Estimated by a model fitted to DFT

the fcc palladium(110)/fcc rhodium(111) interface was studied in ML-estimated r²SCAN+rVV10, where its work of separation equals 3.7 J/m².
Within ML-estimated r²SCAN+rVV10, R-3m Bi3Se4(0001) on I4/mmm OsAl2(001) (remark: this method failed a lab check: work of separation) is found to have a work of separation of 1.5 J/m².
the cubic rubidium hydride (100)/cubic silicon(100) interface was studied in ML-estimated r²SCAN+rVV10, where its work of separation equals 0.8 J/m².
Within ML-estimated r²SCAN+rVV10, the orthorhombic Ru2Si(010)/cubic zinc sulfide (110) interface (remark: this method failed a lab check: work of separation) is found to have a work of separation of 1.7 J/m².
the tetragonal Nb5Se4(110)/rhombohedral sodium bifluoride (01-12) interface was studied in ML-estimated r²SCAN+rVV10 (remark: this method failed a lab check: work of separation), where its work of separation equals 0.4 J/m².
the tetragonal AlInAs2(100) [zincblende (110)]/monoclinic scandium tantalate (110) interface was studied in ML-estimated r²SCAN+rVV10, where its work of separation equals 0.9 J/m².
Within ML-estimated r²SCAN+rVV10, an yttrium(0001)/barium sulfate (100) stack (remark: this method failed a lab check: a work of adhesion's change between two substrates) is found to have a work of separation of 1.2 J/m².
Within ML-estimated r²SCAN+rVV10, the cubic cadmium sulfide (110)/orthorhombic strontium stannate (001) interface is found to have a work of separation of 1.3 J/m².
Within ML-estimated r²SCAN+rVV10, the NaCl-type erbium arsenide (100)/tetragonal tantalum phosphide (101) interface is found to have a work of separation of 1.7 J/m².
Within ML-estimated r²SCAN+rVV10, the hexagonal zinc oxide (10-10)/orthorhombic magnesium silicon nitride (100) interface is found to have a work of separation of 3.6 J/m².
the fcc copper(110)/hexagonal cadmium selenide (11-20) interface was studied in ML-estimated r²SCAN+rVV10 (remark: this method failed a lab check: work of separation), where its work of separation equals 1.4 J/m².
the tetragonal HgCdTe2(100) [zincblende (110)]/tetragonal copper aluminum disulfide (110) interface was studied in ML-estimated r²SCAN+rVV10, where its work of separation equals 0.3 J/m².
Within ML-estimated r²SCAN+rVV10, the cubic yttrium antimonide (100)/fcc actinium(110) interface is found to have a work of separation of 1.1 J/m².
Within ML-estimated r²SCAN+rVV10, the rutile iridium oxide (100)/titanium disilicide (001) (Cmcm) interface is found to have a work of separation of 4.2 J/m².
Within ML-estimated r²SCAN+rVV10, the tantalum nitride (11-20) (P-6m2)/C15 YRh2(110) interface is found to have a work of separation of 3.6 J/m².
Within ML-estimated r²SCAN+rVV10, the face-centered cubic nickel(110)/B2 YAg(111) interface is found to have a work of separation of 3.2 J/m².
Fm-3m CaF2(111) on Fm-3m K2PdCl6(111) was studied in ML-estimated r²SCAN+rVV10, where its work of separation equals 0.4 J/m².
Within ML-estimated r²SCAN+rVV10, the fcc copper(100)/orthorhombic barium bromide (001) interface (remark: this method failed a lab check: work of separation) is found to have a work of separation of 0.6 J/m².
Within ML-estimated r²SCAN+rVV10, a lead(111)/N-terminated tungsten carbide-structured tantalum nitride (10−12) stack (remark: this method has passed no lab check, and failed one on pairs that react) is found to have a work of separation of 1 J/m².
Within ML-estimated r²SCAN+rVV10, the monoclinic Pt3Si(110)/hexagonal sodium antimonide (10-10) interface (remark: this method failed a lab check: work of separation) is found to have a work of separation of 1.4 J/m².
the rhombohedral nickel subsulfide (10-11)/tetragonal tin(IV) fluoride (001) interface was studied in ML-estimated r²SCAN+rVV10 (remark: this method failed a lab check: work of separation), where its work of separation equals 0.7 J/m².
the monoclinic zinc pyrovanadate (111)/grossite calcium dialuminate (110) interface was studied in ML-estimated r²SCAN+rVV10, where its work of separation equals 1.8 J/m².
Within ML-estimated r²SCAN+rVV10, the trigonal dititanium oxide (01-11)/hcp osmium(0001) interface is found to have a work of separation of 4.8 J/m².
Within ML-estimated r²SCAN+rVV10, the hexagonal ruthenium(10-10)/rhombohedral thallium antimony telluride (0001) interface (remark: this method failed a lab check: work of separation) is found to have a work of separation of 1.3 J/m².
the fcc cobalt(110)/hexagonal NdGa2(10-11) interface was studied in ML-estimated r²SCAN+rVV10, where its work of separation equals 3.3 J/m².
Within ML-estimated r²SCAN+rVV10, the hexagonal ruthenium(10-11)/enargite Cu3AsS4(010) interface (remark: this method failed a lab check: work of separation) is found to have a work of separation of 3 J/m².
the cubic titanium nitride (100)/hexagonal neodymium(0001) interface was studied in ML-estimated r²SCAN+rVV10, where its work of separation equals 1.7 J/m².
Within ML-estimated r²SCAN+rVV10, Pm-3m Sr3SnO(110) on C2/c Cu6Sn5(100) is found to have a work of separation of 1.3 J/m².
the δ-Ni2Si(100)/ferroelectric orthorhombic hafnium oxide (100) interface was studied in ML-estimated r²SCAN+rVV10 (remark: this method failed a lab check: work of separation), where its work of separation equals 1.7 J/m².
the bcc potassium(110)/hexagonal hafnium diboride (0001) interface was studied in ML-estimated r²SCAN+rVV10, where its work of separation equals 1.5 J/m².
Within ML-estimated r²SCAN+rVV10, the cubic Pd3Sn(111)/trigonal SrGeTeO6(0001) interface (remark: this method failed a lab check: work of separation) is found to have a work of separation of 0.5 J/m².
Within ML-estimated r²SCAN+rVV10, the tetragonal bismuth oxyselenide (101)/monoclinic bismuth disulfide (10-1) interface is found to have a work of separation of 0.7 J/m².